Estimates from a network trained on simulations for real and hypothetical materials (not simulated directly)

1. Fe3Os/HfO2 interface: ML-DFT-r2SCAN (remark: a learned potential made the glass; this method failed a lab check) effective work function 4.3 eV
2. crystalline HfTcC2/HfO2 interface, with 7 interfacial O atoms per nm²: ML-DFT-r2SCAN (remark: a learned potential made the glass; this method failed a lab check) effective work function 4.1 eV
3. crystalline CaZrN2/Al2O3 interface: ML-DFT-r2SCAN (remark: a learned potential made the glass; this method failed a lab check) effective work function 3.7 eV
4. Zn3Pt/ZrO2 interface: ML-DFT-r2SCAN (remark: a learned potential made the glass; this method failed a lab check) effective work function 3.9 eV
5. Hf3Nb/Al2O3 interface, with 4.5 interfacial O atoms per nm²: ML-DFT-r2SCAN (remark: a learned potential made the glass; this method failed a lab check) effective work function 3.7 eV
6. Fe3Ru/HfO2 interface: ML-DFT-r2SCAN (remark: a learned potential made the glass; this method failed a lab check) effective work function 4.3 eV
7. MgPt on amorphous HfO2: ML-DFT-r2SCAN (remark: a learned potential made the glass; this method failed a lab check) effective work function 3.8 eV
8. Be3Pt/HfO2 interface: ML-DFT-r2SCAN (remark: a learned potential made the glass; this method failed a lab check) effective work function 3.7 eV
9. Ca3V/Al2O3 interface, with 2 interfacial O atoms per nm²: ML-DFT-r2SCAN (remark: a learned potential made the glass; this method failed a lab check) effective work function 3.2 eV
10. crystalline AlW/Al2O3 interface: ML-DFT-r2SCAN (remark: a learned potential made the glass; this method failed a lab check) effective work function 3.9 eV
11. TaZr/Al2O3 interface: ML-DFT-r2SCAN (remark: a learned potential made the glass; this method failed a lab check) effective work function 3.7 eV
12. crystalline Re3Mo/ZrO2 interface: ML-DFT-r2SCAN (remark: a learned potential made the glass; this method failed a lab check) effective work function 4.2 eV